Task: estimate the ML-r²SCAN+rVV10 result for the ZnO(11−20)–Ta(110) interface (remark: this method failed a lab check).
Answer: work of adhesion (capped at twice the metal surface energy) 2.8 J/m^2

Q: What does ML-r²SCAN+rVV10 give for the SrMoO4(112)–Pt(111) interface (remark: this method failed a lab check)?
A: The work of adhesion (capped at twice the metal surface energy) is 0.7 J/m^2.

Q: What does ML-r²SCAN+rVV10 give for Mg(0001) on SiO2(0001) (quartz structure) (remark: this method failed a lab check)?
A: The work of adhesion (capped at twice the metal surface energy) is 0.19 J/m^2.

Q: What does ML-r²SCAN+rVV10 give for the ReB2(10−10)–Mo(110) interface (remark: this method failed a lab check)?
A: The work of adhesion (capped at twice the metal surface energy) is 6 J/m^2.

Q: What does ML-r²SCAN+rVV10 give for the LaScO3(100)–Sn(100) interface (remark: this method failed a lab check)?
A: The work of adhesion (capped at twice the metal surface energy) is 0.8 J/m^2.

Q: What does ML-r²SCAN+rVV10 give for the GaN(10−10)–Ir(111) interface (remark: this method failed a lab check)?
A: The work of adhesion (capped at twice the metal surface energy) is 2.4 J/m^2.

Q: What does ML-r²SCAN+rVV10 give for the polar orthorhombic hafnia-structured ZrO2(110)–K(110) interface (remark: this method failed a lab check)?
A: The work of adhesion (capped at twice the metal surface energy) is 0.27 J/m^2.

Q: What does ML-r²SCAN+rVV10 give for Cd(0001) on MgO(001) (rock salt structure) (remark: this method failed a lab check)?
A: The work of adhesion (capped at twice the metal surface energy) is 0.50 J/m^2.

Q: What does ML-r²SCAN+rVV10 give for the YOF(0001)–Pb(001) interface (remark: this method failed a lab check)?
A: The work of adhesion (capped at twice the metal surface energy) is 0.28 J/m^2.

Q: What does ML-r²SCAN+rVV10 give for the Si2N2O(110)–Ag(111) interface (remark: this method failed a lab check)?
A: The work of adhesion (capped at twice the metal surface energy) is 1.2 J/m^2.

Task: estimate the ML-r²SCAN+rVV10 result for the Hf-terminated HfB2(0001)–Pt(111) interface (remark: this method failed a lab check).
Answer: work of adhesion (capped at twice the metal surface energy) 4.2 J/m^2

Task: estimate the ML-r²SCAN+rVV10 result for Ru(0001) on HfSi2(101) (C49 structure) (remark: this method failed a lab check).
Answer: work of adhesion (capped at twice the metal surface energy) 4.3 J/m^2